Estimates, from a fitted model

For each compound: ML-estimated atomic volume [Å³]; ML-estimated thermal conductivity κ [W/(m K)]
HoIn4Ni3O12: 11.05, 2.7
TlIrF6: 15.42, 1.3
K5PrCu2N12O24: 13.74, 1.6
PrRhPb2: 24.2, 12
NdRh3P: 16.02, 15
tetragonal EuH3CSeO7 (P4_1): 11.09, 2.3
CaH6Zr3N2Cl2: 13.12, 3.2
H6P4O3C3: 12.37, 3.1
Sb2.3As0.7S2: 24.8, 1.0
CuVBr2O8: 14.42, 1.6
K2Ca3Si3O10: 14.12, 2.3
SbF: 21.3, 7.0
Li5Zn3P5O18: 11.18, 2.3
LiPH3C2N3O4: 10.10, 1.5
orthorhombic MgSnAg2S4 (Pmn2_1): 23.6, 0.8
Sm2Co2SiC: 17.29, 3.9